Estimates for ideal, clean interfaces

film of TiO2 (112) [I4_1/amd] on rhombohedral Ga2O3 (10-11) | surrogate r²SCAN+rVV10 | ideal work of separation (W_sep): 1.2 J/m²
P-3m1 PdTe2(0001) on I4/mmm WSi2(110) | surrogate r²SCAN+rVV10 | ideal work of separation (W_sep): 1.46 J/m²
film of tetragonal TiGa3 (112) on monoclinic NbTe2 (10-1) | surrogate r²SCAN+rVV10 | ideal work of separation (W_sep): 0.89 J/m²
Pm-3m Pd3Sn(100) on P4/mbm Nb3B2(100) | surrogate r²SCAN+rVV10 | ideal work of separation (W_sep): 4.19 J/m²
film of orthorhombic AuSn4 (010) on cubic AuZn (110) | surrogate r²SCAN+rVV10 | ideal work of separation (W_sep): 1.27 J/m²
Nb (110) on MoB (112) | surrogate r²SCAN+rVV10 (remark: this method has passed no lab check, and failed one on pairs that react) | separation work: 4.77 J/m²
film of monoclinic NbAs2 (001) on cubic Ir (111) | surrogate r²SCAN+rVV10 | ideal work of separation (W_sep): 4.29 J/m²
Fm-3m HfN(100) on P4/mbm Hf3Ge2(100) | surrogate r²SCAN+rVV10 | ideal work of separation (W_sep): 2.69 J/m²